{"compound": "AgGaTeSe", "space_group": "Cc", "system": "silver vacancy (V(Ag))", "method": "ML-hybrid DFT (HSE06)", "remark": "further charges may be stable", "transition level above valence band (0/-1) [eV]": 0.02}
{"compound": "TeSe3O", "space_group": "P1", "system": "tellurium vacancy (V(Te))", "method": "ML-r2SCAN with HSE06 band edges", "remark": "further charges may be stable", "transition level above valence band (0/-1) [eV]": 0.64}
{"compound": "Sb2TeSe2", "space_group": "R-3m", "system": "interstitial tellurium (Te(i))", "method": "ML-DD-RSH-CAM", "remark": "further charges may be stable", "transition level above valence band (0/-1) [eV]": 0.52}
{"compound": "Mg2LaGaO4 (magnesium lanthanum gallium oxide)", "space_group": "P-3m1", "system": "hafnium replacing oxygen (Hf(O))", "method": "ML-DD-RSH-CAM", "remark": "further charges may be stable", "transition level above valence band (0/-1) [eV]": 2.11}
{"compound": "SrVO2(SeO3)F", "space_group": "Pbca", "system": "carbon replacing oxygen (C(O))", "method": "ML-DD-RSH-CAM", "remark": "further charges may be stable", "transition level above valence band (0/-1) [eV]": 4.24}
{"compound": "Bi(HSeO3)(SeO3)", "space_group": "Cc", "system": "nitrogen replacing oxygen (N(O))", "method": "ML-r2SCAN+rVV10 with HSE06 band edges", "remark": "further charges may be stable", "transition level above valence band (0/-1) [eV]": 1.40}
{"compound": "Sr2NbN3 (strontium niobium nitride)", "space_group": "C2/c", "system": "interstitial niobium (Nb(i))", "method": "ML-r2SCAN with HSE06 band edges", "remark": "further charges may be stable", "transition level above valence band (0/-1) [eV]": 2.66}
{"compound": "Zn2Si2As3P", "space_group": "C2", "system": "indium replacing silicon (In(Si))", "method": "ML-hybrid DFT (HSE06)", "remark": "further charges may be stable", "transition level above valence band (0/-1) [eV]": 0.02}
{"compound": "Sr2Al2O5 (strontium aluminum oxide)", "space_group": "Ima2", "system": "nitrogen replacing oxygen (N(O))", "method": "ML-hybrid DFT (HSE06)", "remark": "further charges may be stable", "transition level above valence band (0/-1) [eV]": 1.86}
{"compound": "C17H15IO2S", "space_group": "P-1", "system": "aluminum replacing carbon (Al(C))", "method": "ML-hybrid DFT (HSE06)", "remark": "further charges may be stable", "transition level above valence band (0/-1) [eV]": 2.46}
{"compound": "Li2Ba3V2O7Cl4", "space_group": "C2/m", "system": "Cl on V's site", "method": "ML-r2SCAN with HSE06 band edges", "remark": "further charges may be stable", "transition level above valence band (0/-1) [eV]": 2.62}
{"compound": "LiAcNH", "space_group": "P4/nmm", "system": "nitrogen antisite on the actinium site (N(Ac))", "method": "ML-r2SCAN with HSE06 band edges", "remark": "further charges may be stable", "transition level above valence band (0/-1) [eV]": 1.13}